Properties predicted by machine learning for known or invented materials

Crystal	Space group	Theory	Result
Sr6TeSe2S3	P21	ML-r²SCAN+rVV10	hole mass 0.83 m_e
RbNa2AuO2	Pnnm	ML-r2SCAN	hole mass 10.7 m_e
CoCrO4H2	R-3m	ML-r²SCAN+U	hole mass 4.1 m_e
Zr3N4	C2/m	ML-r²SCAN+rVV10, averaged at 300 K	mean hole mass 0.86 mₑ
EuMnAgSe4O13	P1	ML-r2SCAN	hole mass 8.5 m_e
LaMg2Sc3Te8	P21	ML-r²SCAN+rVV10, averaged at 300 K	mean hole mass 0.50 mₑ
BaY2ZnTe5	C2221	ML-r²SCAN+rVV10, averaged at 300 K	mean hole mass 0.48 mₑ
B3N3H3Br3	Pnma	ML-r²SCAN+rVV10	hole mass 2.69 m_e
SnP7	P21/c	ML-r2SCAN	hole mass 0.74 m_e
CuAsO4	Pnma	ML-r2SCAN	hole mass 2.89 m_e
Y6MgSi2S14	Pmc21	ML-r2SCAN	hole mass 2.65 m_e
U2TcAg3F18	C2/m	ML-r2SCAN	hole mass 8.9 m_e